A fitted model's guesses:

K<sub>2</sub>Ni<sub>3</sub>I<sub>8</sub> in P2<sub>1</sub>/m by ML-r²SCAN+U -> hole mass 1.96 m_e
SrCu(CO<sub>3</sub>)<sub>2</sub> in P-1, B substitutional on C (B<sub>C</sub>), at the allowed chemical potentials that minimize its formation energy by ML-r²SCAN with HSE06 band edges (remark: further charges may be stable) -> formation energy with Fermi level in mid gap 0.98 eV
amorphous Si90Sc10 oxynitride with 16% N by ML-r²SCAN (remark: a learned potential made the glass) -> formation energy -2.62 eV/atom
TiMo<sub>7</sub>Se<sub>4</sub>S<sub>12</sub> in P-6m2 by ML-r²SCAN+rVV10 -> mean linear thermal expansion at 300 K 7.8 ppm/K
RbAl<sub>5</sub>SiNi<sub>10</sub>B<sub>4</sub> in Pmm2 by ML-r²SCAN -> formation energy -0.43 eV per atom
BSeBr in Pca21 by ML-r²SCAN+rVV10 -> predicted band gap 3.12 eV
NiPd4Pt4 in I4/mmm, (107) surface by ML-r²SCAN -> surface energy 1.74 J/m²
non-crystalline B0.7Mg0.22Si0.08OxNy (N/(N+O) = 0.59) by ML-r²SCAN+rVV10 (remark: a learned potential made the glass) -> density 2.37 g/cm³
Ni<sub>2</sub>BiSb in P-6m2, (11-20) face by ML-r²SCAN -> adsorption energy of N by r2SCAN 1.14 eV
LuTe in Fm-3m, neutral Te vacancy (V<sub>Te</sub>), under tellurium-rich conditions by ML-r²SCAN+rVV10 -> formation energy 3.20 eV
MgZn<sub>2</sub>Se<sub>3</sub> in Imm2, Zn antisite on the Se site (Zn<sub>Se</sub>) by ML-r²SCAN with HSE06 band edges (remark: further charges may be stable) -> transition level above valence band (+1/0) 1.68 eV
amorphous Al90Ba10 oxide by ML-r²SCAN+rVV10 (remark: a learned potential made the glass) -> Young's modulus 126 GPa
crystalline Ti<sub>3</sub>Mo/a-Al<sub>2</sub>O<sub>3</sub> gate stack, interfacial oxygen 4.5 nm⁻² by ML-r²SCAN (remark: a learned potential made the glass; this method failed a lab check) -> effective work function 3.77 eV
WAl in Fd-3m, (110) face by ML-RPBE -> adsorption energy of OH by RPBE -0.83 eV
L12 NbIr<sub>3</sub>(100) contact to tetragonal zinc germanium arsenide (100), fit 2 by ML-r²SCAN+rVV10 with HSE06 band edges (remark: this method failed a lab check) -> electron barrier 0.80 eV
amorphous Hf77Te23 oxide by ML-r²SCAN (remark: a learned potential made the glass) -> static dielectric constant 18.2
BiCrWO<sub>6</sub> in P4<sub>2</sub>nm by ML-r²SCAN+U -> static dielectric constant 43.1
amorphous aluminum-carbon alloy (64 at.% Al and 36 at.% C, density 2.513 g/cm³) by ML-r²SCAN+rVV10 (remark: a learned potential made the glass) -> Young's modulus 190 GPa
Tm4Te3 in R-3m by ML-r²SCAN -> formation energy -1.20 eV per atom
WNi4 on CdS(000-1) by ML-r²SCAN with HSE06 band edges (remark: this method failed a lab check) -> electron barrier 0.50 eV
Ba2GaFeO6 in Fm-3m by ML-r²SCAN -> plasma frequency 1.75 eV
P-3m1 Ge2As2Te5(0001) on F-43m GaAs(100) by ML-r²SCAN+rVV10 with HSE06 band edges -> valence offset (film less substrate) -0.36 eV
LiAg2Se2 in P-3m1 by ML-r²SCAN -> resistivity at 300 K 64 μΩ cm
CsScGeSe<sub>4</sub> in I-4, Sb substitutional on Ge (Sb<sub>Ge</sub>), at the allowed chemical potentials that minimize its formation energy by ML-r²SCAN+rVV10 with HSE06 band edges (remark: further charges may be stable) -> formation energy with Fermi level in mid gap 0.97 eV
junction between BiLu0.75Al0.25O3 and NaNbO3 grown on Ba0.5Sr0.5TiO3(001) by an ML model of a dielectric-dependent hybrid+SOC (remark: this method failed a lab check) -> electron barrier from the first layer into the second -1.15 eV
graphite–single-layer molybdenum ditelluride interface by ML-r²SCAN+rVV10 with HSE06 band edges (remark: this method failed a lab check) -> electron barrier 0.85 eV
amorphous Ta/La-doped Al<sub>2</sub>O<sub>3</sub> (16 cation % Ta and 7 cation % La) by ML-r²SCAN (remark: a learned potential made the glass) -> predicted gap with tail states 3.99 eV
AlGaN<sub>2</sub>(10-10)–Lu<sub>3</sub>Si<sub>5</sub> interface by ML-r²SCAN -> interface energy 0.18 J/m²
Ta<sub>3</sub>AgSi in C2, (20-1) face by ML-r²SCAN -> work function 4.27 eV
trigonal Sb<sub>2</sub>Te(0001) contact to cubic gallium arsenide (100) by ML-r²SCAN+rVV10 with HSE06 band edges (remark: this method failed a lab check) -> electron barrier 1.05 eV
Mo3Ge in Pm-3n, (221) surface by ML-r²SCAN -> surface energy 2.72 J/m²
TiPdAu<sub>3</sub> in Cm by ML-r²SCAN -> predicted band gap 0.00 eV